Machine-learning estimates, not calculations

hexagonal GaN, vacancy–Mg complex (Va_N–Mg_Ga) by estimated HSE06 -> complex binding energy (Mg_Ga′ + Va_N••• → (Mg_Ga–Va_N)••, > 0 is attractive) 1.63 eV
wurtzite AlN, O–C complex (O_i–C_Al) by ML-HSE06 -> complex binding energy (neutral pair from neutral constituents, > 0 is attractive) 2.86 eV
monoclinic Ga2O3, Te–C complex (Te_O–C_O) by ML-HSE06 -> complex binding energy (Fermi level at the host's own trapped hole's level, > 0 is attractive) -2.53 eV
hexagonal BN, complex of a vanadium interstitial defect and a F interstitial defect by ML-HSE06 -> complex binding energy (F_i′ + vanadium_i• → (F_i–vanadium_i)×, > 0 is attractive) 1.91 eV